Rough figures, taken from calculations and perturbed at random.

Going by approximate r2SCAN+rVV10 with HSE06 band edges, the Ev(TiO2) - Ev(HfSiO4) for a TiO2(110) (P42/mnm)/tetragonal HfSiO4(100) junction should be 1.18 eV.
For a system consisting of a rhombohedral MgPSe3(0001)/trigonal GeO2(10-10) junction, the approximate r2SCAN+rVV10 with HSE06 band edges Ev(MgPSe3) - Ev(GeO2) is 3.02 eV.
With exchange and correlation described by approximate r2SCAN+rVV10 with HSE06 band edges, the Ev(MgTa2O6) - Ev(DyCl3) for a tetragonal MgTa2O6(101)/orthorhombic DyCl3(010) junction (remark: 4f levels left out) is 0.7 eV.
For a cubic ZnTe(110)/cubic CaF2(110) junction, approximate r2SCAN+rVV10 with HSE06 band edges gives the Ev(ZnTe) - Ev(CaF2) as about 5.61 eV.
The predicted Ev(HfO2) - Ev(PdS2) for a tetragonal HfO2(001)/orthorhombic PdS2(001) junction, using approximate r2SCAN+rVV10 with HSE06 band edges, is about -3.75 eV.
Checked the approximate r2SCAN+rVV10 with HSE06 band edges Ev(SiC) - Ev(BaAgSb) for a SiC(110) (F-43m)/hexagonal BaAgSb(11-20) junction and got -1.5 eV.
In the approximate r2SCAN+rVV10 with HSE06 band edges description of P63/m Si3N4(11-20) on P63/mmc InGaO3(0001), the Ev(Si3N4) - Ev(InGaO3) is about -0.49 eV.
For a SiO2(100) (I-42d)/cubic GaSb(110) junction, we find the approximate r2SCAN+rVV10 with HSE06 band edges Ev(SiO2) - Ev(GaSb) to be -4.7 eV.
Method: approximate r2SCAN+rVV10 with HSE06 band edges; property: Ev(Ga2O3) - Ev(ScNbO4); structure: R-3c Ga2O3(01-12) on P2/c ScNbO4(010); value: about 0.4 eV.
In this work, the Ev(Si2N2O) - Ev(FeAs2) for Cmc21 Si2N2O(110) on Pnnm FeAs2(010) at the approximate r2SCAN+rVV10 with HSE06 band edges level is about -1.54 eV.
The value we adopt for the approximate r2SCAN+rVV10 with HSE06 band edges Ev(ZnAl2O4) - Ev(HfO2) of Fd-3m ZnAl2O4(100) on P42/nmc HfO2(001) is -0.1 eV.
The approximate r2SCAN+rVV10 with HSE06 band edges result for the Ev(SnO2) - Ev(CaSnO3) of a tetragonal SnO2(100)/orthorhombic CaSnO3(001) junction is about 0.45 eV.
The Ev(YF3) - Ev(InAs) obtained with approximate r2SCAN+rVV10 with HSE06 band edges for Pnma YF3(010) on F-43m InAs(110) is about -6.3 eV.
Evaluating the Ev(Ca2Si) - Ev(LaOCl) for an orthorhombic Ca2Si(100)/tetragonal LaOCl(001) junction with approximate r2SCAN+rVV10 with HSE06 band edges gives 5.00 eV.
Our approximate r2SCAN+rVV10 with HSE06 band edges estimate of the Ev(SbI3) - Ev(MoS2) for a rhombohedral SbI3(01-12)/rhombohedral MoS2(0001) junction is about -1.0 eV.
Estimated Ev(BiFeO3) - Ev(AlSb) for a rhombohedral BiFeO3(11-20)/cubic AlSb(110) junction (approximate r2SCAN+rVV10 with HSE06 band edges): about -2.5 eV.
With approximate r2SCAN+rVV10 with HSE06 band edges, the Ev(K3Bi) - Ev(Te) for P63/mmc K3Bi(10-10) on P3121 Te(10-10) is 0.5 eV.
